This document contains no calculations or measurements, only machine-learned estimates of what each named method would give. Some random noise has been added.

Evaluating the best-site segregation energy (interface minus semiconductor interior) for an extra Hf atom between lattice sites in the interfacial region of Yb3Ge5 (AlB2 type with ordered vacancies)/Si(111) (remark: an idealized interface) with ML-predicted r2SCAN gives about -0.7 eV.
The pair binding energy obtained with ML-predicted HSE06 for Y substituting for Zr immediately neighbouring interstitial C in HfZrO4 (remark: all defects neutral) is 1.9 eV.
Checked the ML-predicted HSE06 binding energy of the added interstitial for a monovacancy with two Zn substituted in its first shell in Si after capturing an extra S atom between lattice sites (remark: all defects neutral) and got 5.71 eV.
With the ML-predicted r2SCAN+rVV10 functional, the interfacial work of separation for RuAl(110) deposited over a sheet density of 1.4e15 H atoms per cm² on aluminium diboride-type YB2(10-11) (remark: this method has passed no lab check, and failed one on pairs that react) works out to 2.0 J/m².
The value we adopt for the ML-predicted r2SCAN segregation energy per dopant atom of one Bi atom in place of a host Si atom at the junction of ScCu and Si(001) (remark: an idealized interface) is -0.8 eV.
If you need the pair binding energy (energy of the isolated neutral defects minus that of the neutral pair) for the B interstitial and the Si-on-P substitution side by side in zinc-blende InP, ML-predicted HSE06 gives 1.7 eV.
